Sb-site Se in ordered In0.5Ga0.5Sb (P-4m2) was studied in an ML model of the study of a defect (r2SCAN+rVV10, against HSE06's band edges) (remark: further charges may be stable), where its defect formation energy (DFE) with E_F at the center of the band gap, under defect-favoring growth conditions equals 0.49 eV. A neutral O monovacancy in yttrium metaborate (I-42d) (O-rich limit) was studied in ML-r²SCAN, where its energy of formation equals 6.19 eV. Li4Zn5Cu5Re4 (P-3m1) was studied in ML-r²SCAN, where its shear modulus equals 52 GPa. Within ML-r²SCAN, SrRh3Cu2 (P6/mmm) is found to have a bulk modulus K of 139 GPa. Sb2O2(SO4) (P2_12_12) was studied in ML-HSE06, where its high-frequency dielectric constant ε_∞ equals 3.42. monolayer GaSe on Ta2Se was studied in ML-r2SCAN+rVV10 with HSE06 band edges (remark: this method failed a lab check), where its Schottky barrier Φ_n equals 0.50 eV. Within ML-r²SCAN, Ac2Si6B4O21 (C2) is found to have a bulk modulus K of 118 GPa. Al2Te2Se (Cc) (at T = 300 K) was studied in ML-r2SCAN+rVV10, where its monoisotopic lattice thermal conductivity equals 4.1 W/(m·K). Within ML-r²SCAN, SiO2/HfO2 (amorphous, oxide dipole layer with Ba/Te = 75/25) (remark: a learned potential made the glass; this method failed a lab check; the HfO2 is largely crystalline) is found to have a V_t shift of -1.191 V. Within ML-r²SCAN, the (10-17) face of Fe6CoPt (R-3m) is found to have a γ_surf of 2.45 J m⁻². The As self-interstitial in scandium arsenate (P3_121) was studied in ML-DD-RSH-CAM (remark: further charges may be stable), where its ε(1+/0) − E_v equals 6.99 eV. The (130) surface of Rh2Ga3 (Cmcm) was studied in ML-r2SCAN+rVV10, where its work function Φ equals 4.60 eV. Rh3Pd2Ga3 (Immm) was studied in ML-r²SCAN, where its bulk modulus K equals 198 GPa. Sm3O3(AsO4) (P2_1/c) (temperature: 300) was studied in ML-r²SCAN, where its average lattice thermal conductivity κ_L at room temperature without isotope scattering (Boltzmann transport equation, r2SCAN) equals 2.56 W/(m·K). Within ML-r2SCAN+rVV10, the (10-2) face of K3GdBr6 (P2_1/c) is found to have a γ_surf of 0.23 J m⁻². amorphous Al0.39La0.32Mg0.24Si0.05O1.405 was studied in ML-HSE06 (remark: a learned potential made the glass), where its estimated bandgap with tail states equals 5.11 eV.